Estimates for ideal, clean interfaces

At the estimated r²SCAN+rVV10 level, Fd-3m TiW(111) [bcc (111)] on top of Pnma Ni3B(010) shows a work of separation of 5.61 J/m².

According to estimated r²SCAN+rVV10, Fd-3m YIr2(111) on Fm-3m CoSi2(110) has a work of separation of 3.78 J/m².

At the estimated r²SCAN+rVV10 level, the Nb-ended NbB2(0001) (aluminium diboride type)–Ti(0001) interface (remark: this method has passed no lab check, and failed one on pairs that react) shows a work of separation of 4.87 J/m².

According to estimated r²SCAN+rVV10, P2_1/c MoO2(100) on top of Cmc2_1 Zn2PN3(100) (remark: this method failed a lab check: work of separation) has a work of separation of 2.17 J/m².

At the estimated r²SCAN+rVV10 level, I4/mcm W5Si3(110) on top of P-4m2 Si3Ge(112) [diamond structure (110)] (remark: this method failed a lab check: work of separation) shows a work of separation of 3.17 J/m².

According to estimated r²SCAN+rVV10, the IrO2(110) (rutile type)–Re(0001) interface (remark: this method has passed no lab check, and failed one on pairs that react) has a work of separation of 3.49 J/m².

According to estimated r²SCAN+rVV10, Pm-3m NiAl(111) on P-3m1 Ac2O3(0001) (remark: this method failed a lab check: work of separation) has a work of separation of 2.1 J/m².

At the estimated r²SCAN+rVV10 level, Pnma Ni2Ge(001) on top of Fm-3m NbC(100) shows a work of separation of 2.99 J/m².

According to estimated r²SCAN+rVV10, Cc Cu2SiSe3(010) on top of Fm-3m Rb2S(110) has a work of separation of 0.77 J/m².

At the estimated r²SCAN+rVV10 level, P-6m2 MoP(10-10) on top of P6_3/mmc Nb2GaC(0001) shows a work of separation of 4.66 J/m².

At the estimated r²SCAN+rVV10 level, F-43m AgI(110) on I4/mmm Ca4Sb2O(001) shows a work of separation of 0.56 J/m².

At the estimated r²SCAN+rVV10 level, Fm-3m ScAs(100) on top of Pm-3m LuPd(110) shows a work of separation of 1.69 J/m².

According to estimated r²SCAN+rVV10, I4/mcm Ta2Si(101) on top of P4/nmm LaSF(001) (remark: this method failed a lab check: work of separation) has a work of separation of 1.75 J/m².

At the estimated r²SCAN+rVV10 level, P6_3/mmc Ru(10-11) on top of P6_3/mmc La(0001) shows a work of separation of 3.98 J/m².

At the estimated r²SCAN+rVV10 level, Pm-3m YMg(110) on top of R-3m Ti5Al2C3(0001) shows a work of separation of 2.78 J/m².

According to estimated r²SCAN+rVV10, P6_322 Ni3N(11-21) on top of Pmc2_1 AlGaN2(110) [wurtzite (10-10)] (remark: this method failed a lab check: work of separation) has a work of separation of 2.32 J/m².

According to estimated r²SCAN+rVV10, P6/mmm NbB2(10-11) on top of R-3m Bi2Te3(0001) (remark: this method failed a lab check: work of separation) has a work of separation of 0.72 J/m².

According to estimated r²SCAN+rVV10, Pnma ZrPtGe(001) on Pnma Ni2Ge(001) has a work of separation of 3.58 J/m².

According to estimated r²SCAN+rVV10, the YSi(111) (CrB type)–Cu(111) interface (remark: this method has passed no lab check, and failed one on pairs that react) has a work of separation of 2.42 J/m².

At the estimated r²SCAN+rVV10 level, Fm-3m ZrB12(100) on top of I4/mmm TiGa3(001) shows a work of separation of 3.82 J/m².

At the estimated r²SCAN+rVV10 level, Cmc2_1 MoP2(010) on top of I-42m Cu2ZnSiTe4(103) (remark: this method failed a lab check: work of separation) shows a work of separation of 0.67 J/m².

At the estimated r²SCAN+rVV10 level, P-6m2 WC(10-10) on top of F-43m TiPtGe(110) (remark: this method failed a lab check: work of separation) shows a work of separation of 3.77 J/m².

At the estimated r²SCAN+rVV10 level, Fm-3m Cu(110) on top of Fd-3m Lu2Sn2O7(110) (remark: this method failed a lab check: work of separation) shows a work of separation of 1.46 J/m².

At the estimated r²SCAN+rVV10 level, Fd-3m Bi2Ru2O7(100) on top of R-3c Ga2O3(01-12) (remark: this method failed a lab check: work of separation) shows a work of separation of 1.53 J/m².

According to estimated r²SCAN+rVV10, Fm-3m Cu(100) on top of Fd-3m ScNi2(111) has a work of separation of 3.82 J/m².

According to estimated r²SCAN+rVV10, P2_1/m Pt6Si5(001) on top of Pnma Co2Si(001) has a work of separation of 3.82 J/m².

According to estimated r²SCAN+rVV10, Pm-3m TaIr3(110) on top of P-3m1 Ag2BaS2(0001) (remark: this method failed a lab check: work of separation) has a work of separation of 2.29 J/m².

According to estimated r²SCAN+rVV10, Fm-3m Co(111) on top of Fm-3m Al(110) has a work of separation of 3.26 J/m².

At the estimated r²SCAN+rVV10 level, Fm-3m KBr(110) on top of Pnma MoO3(100) shows a work of separation of 0.2 J/m².

According to estimated r²SCAN+rVV10, Fm-3m Th(111) on top of Pm-3m YbHg(100) has a work of separation of 2.11 J/m².

According to estimated r²SCAN+rVV10, Cmcm CaTi2O4(021) on Im-3m Cs(110) has a work of separation of 0.79 J/m².

At the estimated r²SCAN+rVV10 level, P6_3/mcm Sc5Ge3(10-10) on top of R-3m RbLuSe2(10-14) (remark: this method failed a lab check: work of separation) shows a work of separation of 1.03 J/m².